Estimates, from a fitted model

Each compound, then its ML-estimated band gap [electron volts]
Ag2Cd2Te3O12 = 2.39
SnHg2S4 = 1.91
Ag2HoKSe3 (P-1) = 1.78
SnBaS3 = 1.69
Mg3Te2Pt = 1.17
CoCs3O2 = 1.55
Cs0.1K0.9O4Re = 4.45
NaBi3Br2O4 = 2.82
CuBr0.99I0.01 = 3.01
KCe0.92Nd0.08O2 = 3.08
K0.6Rb0.4LaTiO4 = 4.04
Ca0.8Eu0.2Cd2P2 = 1.43
Mg2SiS4 = 4.27
As1.95Cu0.05S3 = 2.14
LiMgP0.89V0.11O4 = 4.33
Zn3HfH2F12 = 8.10